crystal & space group & case & functional & remark & result \\
\hline
HfRu3Ga2 & P-3m1 & (10-11) surface & ML-DFT-r2SCAN & - & work function Φ 4.28 eV \\
Cs2USb2S6 & C2/m, #12 & - & ML-r²SCAN+rVV10 & - & electron effective mass m* 16.2 m₀ \\
a-ZrHfLaOxNy (Zr:Hf:La = 53:35:12, O:N = 60:40) & - & - & ML-DFT-r2SCAN & a learned potential made the glass & DC dielectric constant 26.6 \\
Na3Cu4Sc3Te14 & Pmn21 & - & ML-r²SCAN+rVV10 & - & shear modulus G 17.6 GPa \\
GaAs0.3125Sb0.6875/Al0.5Ga0.5As0.0625Sb0.9375 interface, pseudomorphic on AlAs0.1875P0.8125(001) & - & - & ML-HSE06 + spin-orbit coupling & this method failed a lab check & conduction band lineup (second layer measured from the first layer) -0.25 eV \\
interface between NiSi2 and GaSb(001) & - & - & ML-DFT-r2SCAN & - & specific interface energy γi 0.88 J/m² \\
Ce2Ru3Ir3B4 & P2/m & - & ML-DFT-r2SCAN & - & shear modulus G 137 GPa \\
Au7Sb & Fm-3m & - & ML-DFT-r2SCAN & - & estimated electronic band gap 0.00 eV \\
a-Hf0.76Zr0.12Lu0.12O1.94 & - & - & ML-DFT-r2SCAN & a learned potential made the glass & DC dielectric constant 19.2 \\
Ti2Pd3Ag2 & C2/m, #12 & - & ML-DFT-r2SCAN & - & formation energy from the elements -0.37 eV/atom \\
YSi(010) covered by Co(0001) & - & - & ML-r²SCAN+rVV10 & this method failed a lab check & reversible work per unit area to separate the interface into two free surfaces 2.71 J/m² \\
crystalline Ni3W on amorphous Al2O3 & - & - & ML-DFT-r2SCAN & a learned potential made the glass; this method failed a lab check & metal gate effective work function 4.55 eV \\
LiSr3AuO6 & R-3c, #167 & (11-20) surface plane & ML-DFT-r2SCAN & - & surface formation energy 0.93 J/m² \\
Sn3SeS2 & C2/c & - & ML-r²SCAN+rVV10 & - & shear modulus G 27.1 GPa \\
Sr12IrSb7O32 & P1, #1 & - & ML-DFT-HSE06 & - & formation energy from the elements -2.16 eV/atom \\
a-SiMgTiOxNy (Si:Mg:Ti = 82:12:6, O:N = 67:33) & - & - & ML-DFT-HSE06 & a learned potential made the glass & estimated E_gap (incl. tail states) 3.34 eV \\
Sc2TaMnFe2Bi2Au4 & I-42d, #122 & - & ML-DFT-PBEsol & - & shear modulus G 37.3 GPa \\
a-Al0.08Sb0.3Se0.08S0.54 & - & - & ML-r²SCAN+rVV10 & a learned potential made the glass & modulus of elasticity in tension 22.6 GPa \\
Pt2Si(101) covered by CuAu(101) & - & - & ML-r²SCAN+rVV10 & this method failed a lab check & reversible work per unit area to separate the interface into two free surfaces 2.47 J/m² \\
a-HfAlLaOxNy (Hf:Al:La = 66:26:8, O:N = 75:25) & - & - & ML-r²SCAN+rVV10 & a learned potential made the glass & dens. 8.11 g cm⁻³ \\
Cu2ZnSiSe2S2 & Fmm2 & (100) surface & ML-RPBE & - & RPBE-calculated hydrogen adsorption energy ΔE_H* 0.79 eV \\
GaPSeS3 & P1 & - & ML-r²SCAN+rVV10 & without LO-TO splitting & highest optical phonon frequency at Γ 539 1/cm \\
PSn & P6_3/mmc, #194 & P–Sn antisite pair, charge: 0 & ML-DFT-r2SCAN & - & defect formation energy E_form of a closely spaced antisite pair 1.33 eV \\
CsSbB2O6 & Cc, #9 & - & ML-DFT-r2SCAN & - & electron effective mass m* 0.65 m₀ \\